A fitted model's guesses for possibly hypothetical materials (not calculations):

* amorphous Zr43Hf32B25 oxide: ML-r²SCAN with HSE06's shift (remark: a learned potential made the glass; this method failed a lab check) predicted optical band gap (Tauc) 5.29 eV
* orthorhombic CaZn2O3 (space group No. 71), Ni-on-Zn substitution (Ni_Zn): ML-r²SCAN with HSE06 band edges (remark: further charges may be stable) donor level (+/0) above Ev 1.01 eV
* a-(ZnO)0.531(SnO2)0.449(Ga2O3)0.02: ML-r²SCAN+rVV10 (remark: a learned potential made the glass) density 6.18 g/cm³
* monoclinic Ba3MgP2Cl2 (space group No. 8): ML-HSE06 predicted bandgap 2.06 eV
* Ru (0001) in contact with LiYF4 (112): ML-r²SCAN+rVV10 (remark: this method failed a lab check) work of separation W_sep 0.62 J m⁻²
* interface of GaAs1−xSbx (x = 0.25) with AlxGa1−xAs (x = 0.375), pseudomorphic on GaAs(001): ML-HSE06 + SOC (remark: this method failed a lab check) valence-band edge of GaAs0.75Sb0.25 above that of Al0.375Ga0.625As 0.61 eV
* TiFeCo4Si2 (space group P4/mmm): ML-r²SCAN rigidity modulus 121 GPa
* a-(In2O3)0.495(Bi2O3)0.306(BaO)0.198: ML-r²SCAN (remark: a learned potential made the glass) static dielectric constant 18.2
* orthorhombic KLiMn2O8 (space group No. 17): ML-HSE06 high-frequency relative permittivity 3.00
* a-Si0.98Y0.02O1.058N0.621: an ML model of a learned potential density 2.66 g/cm³
* Hf (space group P6/mmm), dilute Ru solute: ML-r²SCAN enthalpy of dissolution of the solute from its elemental form 0.36 eV
* orthorhombic Na3Cu12P13O46 (space group No. 58): ML-r²SCAN average electron effective mass 14.9 m_e